Estimated by a model fitted to DFT

| Formula | Theory | Work of separation [J m⁻²] |
|---|---|---|
| cubic Pd$_{3}$Sn(110) on fcc platinum(100) | ML-predicted r2SCAN+rVV10 | 3.65 |
| hexagonal titanium diboride (10$\bar{1}$1) on hexagonal niobium diselenide (0001) | ML-predicted r2SCAN+rVV10 | 1.26 |